Output of a DFT surrogate for materials that may not exist.

ML-r²SCAN predicts that La5SbP4 [R-3m] has a predicted band gap of 0.00 eV. ML-r2SCAN+rVV10 predicts that Ga2Al3SI9 [P1] has a predicted band gap of 3.34 eV. ML-r²SCAN gives Ac8TiCSe6 [P-6m2] a predicted band gap of 0.00 eV. ML-r²SCAN gives cesium fluoride [P63/mmc] a predicted band gap of 6.23 eV. ML-r2SCAN0 gives Tl4Hf3O12 [P-1] a predicted band gap of 3.14 eV. ML-r²SCAN predicts that KScHf3N5 [R3m] has a predicted band gap of 0.00 eV. ML-r²SCAN gives SrCa4La3Pt4 [P4/nmm] a predicted band gap of 0.00 eV. ML-r²SCAN predicts that TiB31CN31 [R3m] has a predicted band gap of 2.97 eV. ML-r²SCAN predicts that YZrIn2 [I-43m] has a predicted band gap of 0.00 eV. ML-r2SCAN+rVV10 predicts that AuTe2Br [Cmcm] has a predicted band gap of 0.00 eV. ML-r²SCAN gives Fe8CuNi48Ag7 [P4/mmm] a predicted band gap of 0.00 eV. ML-r2SCAN+rVV10 predicts that Na3TlF6 [Pna21] has a predicted band gap of 3.99 eV. ML-r²SCAN gives Zn3Sc(AsO4)(SO4)3 [P-4m2] a predicted band gap of 4.51 eV. ML-r²SCAN predicts that La2Ta2Ti6Si2As4Ru3 [I-4m2] has a predicted band gap of 0.00 eV. ML-r²SCAN gives FePtSi2 [P21/m] a predicted band gap of 0.00 eV. ML-r2SCAN+rVV10 predicts that Cu6VMoP8 [F-43m] has a predicted band gap of 0.00 eV. ML-r2SCAN+rVV10 gives Rb2HgPu2Te6 [C2/m] a predicted band gap of 0.12 eV. ML-r²SCAN gives La5YGe4 [R3] a predicted band gap of 0.00 eV. ML-r2SCAN+U predicts that Ni9Ti2O6(B2O5)2(BO3)2 [P-1] has a predicted band gap of 2.54 eV. ML-r2SCAN+rVV10 gives K3Sc3SnS8 [R-3m] a predicted band gap of 1.05 eV. ML-r²SCAN gives PdIr2Si2 [P21/m] a predicted band gap of 0.00 eV. ML-r2SCAN+rVV10 gives CaMnC [Fmmm] a predicted band gap of 0.00 eV. ML-r2SCAN+rVV10 gives AcS [P63/mmc] a predicted band gap of 0.00 eV. ML-r2SCAN+rVV10 gives In5GaCl8 [P3m1] a predicted band gap of 2.63 eV.